Estimates for ideal, clean interfaces

Calculations on cubic MgAu(111) deposited on tetragonal Ti4O5(100) with estimated r2SCAN+rVV10 yield a work of separation (WoS) of 2.04 J/m2.
Calculations on cubic MgPd(111) deposited on TaN(10-10) (P-6m2) with estimated r2SCAN+rVV10 yield a work of separation (WoS) of 1.86 J/m2.
With estimated r2SCAN+rVV10, we obtain for orthorhombic ZrGe2(001) deposited on hexagonal Os(0001) a work of separation (WoS) of 3.62 J/m2.
With estimated r2SCAN+rVV10, we obtain for cubic LaCd(100) deposited on tetragonal CuAl2(101) a work of separation (WoS) of 2.47 J/m2.
With estimated r2SCAN+rVV10, we obtain for cubic GaSb(110) deposited on orthorhombic GaO2H(100) a work of separation (WoS) of 0.49 J/m2.
With estimated r2SCAN+rVV10, we obtain for cubic Mo(100) deposited on orthorhombic PtGe2(110) a work of separation (WoS) of 3.65 J/m2.
With estimated r2SCAN+rVV10, we obtain for cubic PtAl(100) deposited on hexagonal YCo5(10-10) a work of separation (WoS) of 3.21 J/m2.
Calculations on tetragonal SrGa4(101) deposited on orthorhombic GaO2H(100) with estimated r2SCAN+rVV10 (remark: this method failed a lab check: work of separation) yield a work of separation (WoS) of 0.82 J/m2.
With estimated r2SCAN+rVV10, we obtain for C2221 Y3TaO7(100) on Cmc21 BaZnF4(010) a work of separation (WoS) of 1.16 J/m2.
Calculations on cubic HfRu(110) deposited on tetragonal CuGaSe2(110) with estimated r2SCAN+rVV10 (remark: this method failed a lab check: work of separation) yield a work of separation (WoS) of 2.28 J/m2.
Calculations on cubic Na2O(110) deposited on trigonal Ag2BaS2(0001) with estimated r2SCAN+rVV10 yield a work of separation (WoS) of 0.95 J/m2.
Calculations on cubic LiBr(100) deposited on orthorhombic CaZrO3(100) with estimated r2SCAN+rVV10 yield a work of separation (WoS) of 0.63 J/m2.
Calculations on orthorhombic LaCrO3(100) deposited on rhombohedral BiFeO3(11-20) with estimated r2SCAN+rVV10 yield a work of separation (WoS) of 2.67 J/m2.
Calculations on In(101) on Sr2TiO4(001) (K2NiF4 structure) with estimated r2SCAN+rVV10 (remark: this method failed a lab check: a work of adhesion's change between two substrates) yield an interfacial cleavage energy of 0.72 J/m2.
Calculations on orthorhombic TaNi3(010) deposited on hexagonal Mg(0001) with estimated r2SCAN+rVV10 yield a work of separation (WoS) of 3.26 J/m2.
With estimated r2SCAN+rVV10, we obtain for cubic Al(100) deposited on tetragonal AuBr(001) (remark: this method failed a lab check: work of separation) a work of separation (WoS) of 0.32 J/m2.
With estimated r2SCAN+rVV10, we obtain for Fm-3m Rh(100) on P21/c Co2Al9(001) a work of separation (WoS) of 5.51 J/m2.
With estimated r2SCAN+rVV10, we obtain for tetragonal Zr3Ge(100) deposited on tetragonal SnO(001) (remark: this method failed a lab check: work of separation) a work of separation (WoS) of 1.58 J/m2.
With estimated r2SCAN+rVV10, we obtain for cubic Ca(100) deposited on tetragonal La2O2Te(102) (remark: this method failed a lab check: work of separation) a work of separation (WoS) of 0.87 J/m2.
With estimated r2SCAN+rVV10, we obtain for P63/mmc Nb2AlC(0001) on Fm-3m ScAs(100) a work of separation (WoS) of 3.22 J/m2.
Calculations on Co(0001)/Ti2N(111) with estimated r2SCAN+rVV10 (remark: this method has passed no lab check, and failed one on pairs that react) yield an interfacial cleavage energy of 3.65 J/m2.
With estimated r2SCAN+rVV10, we obtain for Fd-3m LiGa(111) on Pm-3m NbRh3(110) a work of separation (WoS) of 3.35 J/m2.
With estimated r2SCAN+rVV10, we obtain for I4/mcm Cr5B3(001) on Fm-3m ZrB12(100) a work of separation (WoS) of 6.53 J/m2.
Calculations on C2/c Nb2O5(100) on Fm-3m Mg2Sn(111) with estimated r2SCAN+rVV10 yield a work of separation (WoS) of 1.04 J/m2.
With estimated r2SCAN+rVV10, we obtain for cubic Ba2MgWO6(100) deposited on tetragonal ZnIn2Se4(001) a work of separation (WoS) of 1.09 J/m2.
With estimated r2SCAN+rVV10, we obtain for cubic HoTl(110) deposited on rhombohedral KNdS2(10-14) (remark: this method failed a lab check: work of separation) a work of separation (WoS) of 0.88 J/m2.
With estimated r2SCAN+rVV10, we obtain for orthorhombic Bi2GeO5(100) deposited on orthorhombic BaMgF4(010) a work of separation (WoS) of 0.72 J/m2.
With estimated r2SCAN+rVV10, we obtain for tetragonal NbAs(103) deposited on orthorhombic CrB4(100) a work of separation (WoS) of 3.29 J/m2.
Calculations on Pm-3m YB6(110) on Pnnm InS(100) with estimated r2SCAN+rVV10 (remark: this method failed a lab check: work of separation) yield a work of separation (WoS) of 1.13 J/m2.
With estimated r2SCAN+rVV10, we obtain for hexagonal MoP(0001) deposited on orthorhombic LaRh(010) a work of separation (WoS) of 2.79 J/m2.
Calculations on tetragonal Cu2HgGeS4(103) deposited on tetragonal BaTiO3(110) with estimated r2SCAN+rVV10 yield a work of separation (WoS) of 0.7 J/m2.
Calculations on tetragonal CrO2(110) deposited on tetragonal NbAs(001) with estimated r2SCAN+rVV10 yield a work of separation (WoS) of 3.67 J/m2.